Formula, Symmetry, System, Functional, Remark, Result
PbPtCu2(0 1 2) surface, "F222, no. 22", -, ML-r²SCAN, -, electron work function 4.33 eV
Pb(001)–PtCoO2(01−12) interface, -, -, ML-r²SCAN+rVV10, this method failed a lab check, work of separation W_sep 1.34 J m⁻²
Y(0001)/monolayer BiOBr, -, -, ML-r²SCAN+rVV10, -, ideal work of separation (unrelaxed) 1.71 J m⁻²
"F-43m CdS(110) on Fddd Ag2SO4(111), fit 2", -, -, ML-r²SCAN+rVV10 with HSE06 band edges, -, band offset VBM(CdS) − VBM(Ag2SO4) 0.38 eV
Nb5Te9S6, "Cmcm, no. 63", -, ML-PBEsol, -, modulus of rigidity 17.1 GPa
Ba2Sr4I3Br3F6, "P1, no. 1", -, ML-r²SCAN+rVV10, -, effective mass of electrons 0.51 m0
95.8SiO2–4.2Ta2O5 glass (mol%), -, -, ML-r²SCAN+rVV10, a learned potential made the glass, volumetric mass density 2.63 g/cm^3
HfPd7As2(0 0 1) surface, "I4/mmm, no. 139", -, ML-r²SCAN, -, electron work function 5.11 eV
32.5Al2O3–34.4TiO2–33.1SiO2 glass (mol%), -, -, ML-r²SCAN with HSE06's shift, a learned potential made the glass; this method failed a lab check, predicted Tauc band gap 4.43 eV
HoAs(100) [Fm-3m]/Ca3GeO(121) [Imma] junction, -, -, ML-r²SCAN+rVV10, this method failed a lab check, work of separation W_sep 0.85 J m⁻²
U3Nb2Si5Ag10O30, "R3, no. 146", -, ML-r²SCAN, -, ΔE_f -2.11 eV/atom
Zr5ZnRb2, "I4/mcm, no. 140", -, ML-r²SCAN, -, plasma frequency 1.90 eV
CaOs3, P63/mmc, (10-10) surface, ML-r²SCAN, -, surface formation energy 1.48 J m⁻²
ZrN(100)/monolayer Bi2Se3, -, -, ML-r²SCAN+rVV10, -, ideal work of separation (unrelaxed) 1.71 J m⁻²
TiNi15SO32, "P212121, no. 19", -, ML-r²SCAN+U, -, ΔE_f -0.96 eV/atom
BaTiAs2, "P21/m, no. 11", -, ML-r²SCAN, -, ΔE_f -1.13 eV/atom